ML-DFT (r2SCAN) predicts that the a-SiO2/crystalline Al3NbN4 interface (remark: a learned potential made the glass; this method failed a lab check) has an effective workfunction Φ_eff of 3.55 eV.
ML-DFT (r2SCAN) gives a neutral Bi monovacancy in magnesium bismuthide (I-42d, no. 122) (bismuth chemical potential at its upper limit) a formation energy of 2.60 eV.
an ML model of a dielectric-dependent hybrid with spin–orbit coupling predicts that the interface of Sr0.5Pb0.5ZrO3 with PbSnO3, strained to SrTiO3 (001) (remark: this method failed a lab check) has a valence band offset (Sr0.5Pb0.5ZrO3 relative to PbSnO3) of 0.49 eV.
ML-r²SCAN+rVV10 predicts that Tl (10-10)/WSSe monolayer (Se side down) has an unrelaxed work of adhesion of 0.37 J/m2.
ML-DFT (PBEsol) predicts that Cr4C3 (R-3m) has an intrinsic resistivity at 300 K of 58 uOhm cm.
ML-DFT (r2SCAN) predicts that the (01-12) surface of CdN3 (R-3m) (from the bulk band edges) has a VBM depth below vacuum of 5.21 eV.
ML-r²SCAN+rVV10 predicts that a (132)-oriented FeNi2S3 surface (Imm2, no. 44) has a surface formation energy of 0.77 J/m2.
ML-DFT (r2SCAN) gives C2PSiZr4 (P-6m2, no. 187) a shear elastic modulus of 109 GPa.
ML-DFT (r2SCAN) gives the a-Al2O3/crystalline W3MoN4 interface, with 2 interfacial O atoms per nm² (remark: a learned potential made the glass; this method failed a lab check) an effective workfunction Φ_eff of 4.91 eV.
ML-r²SCAN+rVV10 with HSE06 band edges predicts that Ru (10-10)/arsenene monolayer (remark: this method failed a lab check) has an n-type SBH of 0.96 eV.
ML-r²SCAN+rVV10 with HSE06 band edges predicts that VP (10-10)/RbLaS2 (0001) (remark: this method failed a lab check) has an n-type SBH of 3.03 eV.
ML-DFT (r2SCAN) predicts that Ba3Gd3Ti4TaO18 (R3m) has an electron band mass of 2.27 mₑ.
ML-DFT (r2SCAN) gives a (131)-oriented In2LiZn4 surface (Fmmm, no. 69) a work function of 4.02 eV.
ML-r²SCAN with HSE06 band edges gives the YPt2–c-BN (110) interface (remark: this method failed a lab check) an n-type SBH of 2.53 eV.
ML-DFT (r2SCAN) gives C7MgSi7 (P3m1, no. 156) a total (electronic + ionic) dielectric constant of 10.9.
ML-DFT (r2SCAN) gives a (001)-oriented Al4La3Pd4 surface (Immm, no. 71) a surface formation energy of 1.19 J/m2.